# Approximate values from a learned model for real and hypothetical materials

| compound | space group | system | functional | remark | result |
|---|---|---|---|---|---|
| Ca2N/GaTe monolayer | - | - | ML-r2SCAN+rVV10 | - | unrelaxed work of separation 1.5 J/m² |
| CsRb4GaO4 | Pbca, orthorhombic | - | ML-r2SCAN | - | predicted band gap 2.7 eV |
| monolayer GaTe on PdTe2 | - | - | ML-r2SCAN+rVV10 with HSE06 band edges | this method failed a lab check | electron barrier 1.0 eV |
| C6H12MnN8O4 | P-1, triclinic | - | ML-r2SCAN+rVV10 | - | electron effective mass 6 electron masses |
| Pb(111) on BaF2(111) (fluorite structure) | - | - | ML-r2SCAN+rVV10 | this method failed a lab check | work of separation 0.3 J/m² |
| SrSc2GeSiO8 | P21/c, monoclinic | - | ML-GW (G0W0 from r2SCAN) | - | predicted band gap 7.3 eV |
| Rb2Li2HfS4 | C2/m | - | ML-r2SCAN | - | shear modulus 24 GPa |
| TlYGeO4 | Pnma, orthorhombic | - | ML-r2SCAN | - | formation energy -2.4 eV per atom |
| CdSe/In0.625Al0.0625Ga0.3125As0.625P0.375 on GaSb(110) | - | - | ML-HSE06 + SOC | this method failed a lab check | electron barrier from the first layer into the second -0.2 eV |
| (101)-oriented CoNiB surface | Pnma, orthorhombic | - | ML-PBEsol | - | work function 5.0 eV |
| I4/mcm CuAl2 (110)/Pnma BaI2 (001) | - | - | ML-r2SCAN+rVV10 with HSE06 band edges | this method failed a lab check | electron barrier 1.6 eV |
| Tl6Ge3Se8S4 | Pmmm, orthorhombic | - | ML-r2SCAN+rVV10 | - | electron effective mass 0.5 electron masses |
| La5NSe4 | C2/m | - | ML-r2SCAN | - | shear modulus 39 GPa |
| zirconium trisulfide | P21/m, monoclinic | As_S | ML-r2SCAN+rVV10 with HSE06 band edges | further charges may be stable | transition level above valence band (0/-1) 1.3 eV |
| (010)-oriented RbSO3F surface | P21/c, monoclinic | from the bulk band edges | ML-HSE06 | - | ionization energy 8.6 eV |
| Ga–Sb–Se glass (17 at.% Ga, 7 at.% Sb and 76 at.% Se) | - | - | ML-r2SCAN with HSE06's shift | a learned potential made the glass; this method failed a lab check | predicted Tauc gap 1.3 eV |
| nickel | Cmce, orthorhombic | Si in dilute solid solution | ML-r2SCAN+rVV10 | - | heat of solution from its element -1.5 eV |
| GaAs/Si0.875Ge0.125 on Ge(110) | - | - | ML-HSE06 + SOC | this method failed a lab check | hole barrier from the first layer into the second 0.0 eV |
| CuNiPb | Pnma, orthorhombic | - | ML-r2SCAN | - | bulk modulus 93 GPa |
| C4H14Br2N2 | P21/c, monoclinic | - | ML-r2SCAN+rVV10 | - | shear modulus 6 GPa |
| Cu7RuV8O32 | P1, triclinic | - | ML-r2SCAN+U | without LO-TO splitting | highest zone-center phonon 947 cm⁻¹ |
| two-layer VPtTe5 slab | - | - | ML-r2SCAN+rVV10 | this method failed a lab check | work of separation 0.38 J/m² |
| Sn2TiS6 | C2/m, monoclinic | Sn_i | ML-r2SCAN+rVV10 with HSE06 band edges | further charges may be stable | transition level above valence band (+1/0) 1.3 eV |
| Pm-3m RbAu (110)/P-3m1 Er2O2Se (0001) heterojunction, lattice match 2 | - | - | ML-r2SCAN+rVV10 with HSE06 band edges | 4f levels left out | valence offset (film less substrate) 0.9 eV |